Machine-learning estimates, not calculations

[ML-predicted DFT-HSE06] 4H-SiC, Cr_i-F_i complex (remark: shallow levels aren't counted): transition level above valence band (+3/+1) = 0.17 eV
[ML-predicted DFT-HSE06] cubic Sc2O3, Cd_Sc-Sn_Sc complex (remark: shallow levels aren't counted): transition level above valence band (0/-2) = 4.56 eV
[ML-DFT-HSE06] monoclinic HfO2 [P21/c], interstitial Cu next to interstitial F (remark: shallow levels aren't counted): transition level above valence band (+2/+1) = 0.99 eV
[ML-estimated DFT-HSE06] wurtzite AlN [P63mc, hexagonal], Mn_Al-Se_N complex (remark: shallow levels aren't counted): transition level below conduction band (+1/0) = 3.73 eV